* ThSeTe in Pnma: ML-DFT-r2SCAN modulus of elasticity in shear 34.0 GPa
* Rb(HF)(H2PO4) in Pmm2, no. 25: ML-DFT-r2SCAN modulus of elasticity in shear 9.1 GPa